Estimates for ideal, clean interfaces

cubic holmium monosulfide (100)/tetragonal Ca4Bi2O(001) stack; surrogate r2SCAN+rVV10 (remark: this method failed a lab check: work of separation); ideal work of separation: 0.65 J m⁻²
cubic YZn(100)/cubic strontium zirconate (110) stack; surrogate r2SCAN+rVV10 (remark: this method failed a lab check: work of separation); ideal work of separation: 2.12 J m⁻²
cubic diiridium phosphide (110)/hexagonal thallium indium disulfide (10-12) stack; surrogate r2SCAN+rVV10 (remark: this method failed a lab check: work of separation); ideal work of separation: 1.6 J m⁻²
cubic rhodium(110)/rhombohedral sodium yttrium sulfide (10-14) stack; surrogate r2SCAN+rVV10 (remark: this method failed a lab check: work of separation); ideal work of separation: 2.12 J m⁻²